Machine-learning estimates, not calculations

With estimated r2SCAN+rVV10, we obtain for cubic TaIr3 (110) on a tetragonal V3B2 (100) substrate a work of separation of 5.97 J m⁻².